Values estimated by a neural network for real and hypothetical materials

Q: What does ML-r2SCAN give for MgPd3Sn in C2/c, #15?
A: The Re(ε) at 633 nm is -7.

Q: What does ML-r2SCAN with HSE06 band edges give for an oxygen-on-fluorine antisite in CuBe(BO3)F in P-6, #174 (at the allowed chemical potentials that minimize its formation energy) (remark: further charges may be stable)?
A: The charge-state -1 formation energy (E_F at the VB maximum) is 3.6 eV.